Estimated by a model fitted to DFT

| Formula | Theory | Interface separation energy [J/m2] |
|---|---|---|
| Co$_{2}$FeAl(100) deposited on FePt(101) | ML-estimated r2SCAN+rVV10 | 4.1 |